Learned estimates of DFT results (not calculations)

Calculations on amorphous Fe41Al36Ga13La10 oxynitride with 12% N with ML-r2SCAN with HSE06's shift (remark: a learned potential made the glass; this method failed a lab check) yield a predicted Tauc bandgap Eg of 4.07 eV.
With ML-r2SCAN+rVV10, we obtain for trigonal LaZn₂As₂ (space group P3̄m1, #164) a bulk elastic modulus of 77 GPa.
Calculations on Ag(111)/HfS₂ monolayer with ML-r2SCAN+rVV10 with HSE06 band edges (remark: this method failed a lab check) yield a Schottky barrier to the conduction band of 0.24 eV.
Calculations on VAu on amorphous ZrO2 with ML-DFT (r2SCAN) (remark: a learned potential made the glass; this method failed a lab check) yield an effective work function of 4.18 eV.
Calculations on a-Hf-Ta-Sr-Zr-O (cation ratio Hf:Ta:Sr:Zr = 47:28:16:9) with ML-DFT (r2SCAN) (remark: a learned potential made the glass) yield a zero-frequency dielectric constant of 17.9.
Calculations on trigonal Rb₃LiAg₂F₉ (space group P3̄m1, #164) with ML-hybrid DFT (HSE06) yield a predicted band gap Eg of 0.07 eV.
With ML-r2SCAN0, we obtain for monoclinic BiAl(BS₃)₂ (space group C2, #5) an E_form of -0.65 eV per atom.
With ML-DFT (r2SCAN), we obtain for tetragonal MoIr₆Au (space group P4/mmm, #123) a predicted band gap Eg of 0.00 eV.